Output of a DFT surrogate for real and hypothetical materials

Formula & Space group & Case & Method & Median τ$_{ph}$ (heat carriers) [ps] \\
\hline
Hf2Sc4Ga6Ge3S13 & Imma & at 300 K & ML-r2SCAN meta-GGA & 19.4 \\
K3NaHo4Se8 & P21 & at 300 K & ML-r2SCAN+rVV10 & 14.0 \\
MnPdHfO$_{6}$ & C2/c & at 300 K & ML-r2SCAN+U & 18.1 \\
Ca2Sb2O7 & C2/c & at 300 K & ML-r2SCAN meta-GGA & 7.2 \\
Mg$_{2}$Be$_{4}$ZnCd$_{2}$P$_{6}$ & P$\bar{3}$m1 & at 300 K & ML-r2SCAN meta-GGA & 3.13 \\
PdScF$_{6}$ & P$\bar{1}$ & at 300 K & ML-r2SCAN+U & 4.6 \\
C12H12BrIO2 & No. 63 & 300 K & ML-r2SCAN+rVV10 & 5.7 \\
SrGeF$_{6}$ & P$\bar{1}$ & at 300 K & ML-r2SCAN+U & 1.57 \\
LiLaO2 & P21/c & at 300 K & ML-r2SCAN meta-GGA & 5.6 \\
ZnBiGaO4 & R3m & at 300 K & ML-r2SCAN meta-GGA & 19.9 \\
Sr3Zn5Os2Se3O11 & P-1 & at 300 K & ML-r2SCAN meta-GGA & 9.9 \\
ThV$_{2}$O$_{7}$ & P1 & at 300 K & ML-r2SCAN meta-GGA & 2.55 \\
SnP2O7 & Fdd2 & at 300 K & ML-r2SCAN+U & 5.5 \\
Na$_{3}$AlMo$_{2}$O$_{6}$(SbO$_{4}$)$_{2}$ & P$\bar{1}$ & at 300 K & ML-r2SCAN meta-GGA & 2.22 \\
Li$_{2}$SiS$_{3}$ & Cmc2$_{1}$ & at 300 K & ML-r2SCAN+rVV10 & 19.2 \\
Ca7Mg4HgAs8 & C2/m & at 300 K & ML-r2SCAN meta-GGA & 6.6 \\
ordered CdGe$_{0.5}$Si$_{0.5}$P$_{2}$ & I$\bar{4}$ & at 300 K & ML-r2SCAN meta-GGA & 128 \\
Rb$_{5}$YMoI$_{2}$Br$_{10}$ & P$\bar{1}$ & at 300 K & ML-r2SCAN+U+rVV10 & 5.2 \\
Sr$_{3}$LaRhS$_{6}$ & P$\bar{1}$ & at 300 K & ML-r2SCAN+rVV10 & 9.3 \\
TaAs2O7 & C2/c & at 300 K & ML-r2SCAN+U & 12.1 \\
Cs$_{2}$Pt & I$\bar{4}$ & at 300 K & ML-r2SCAN meta-GGA & 6.1 \\
CaInGaO$_{4}$ & Imma & at 300 K & ML-r2SCAN meta-GGA & 14.3 \\
NiAu$_{2}$(TeO$_{4}$)$_{4}$ & C2/m & at 300 K & ML-r2SCAN meta-GGA & 22.5 \\
LaSbO$_{3}$ & R3m & at 300 K & ML-r2SCAN meta-GGA & 16.7 \\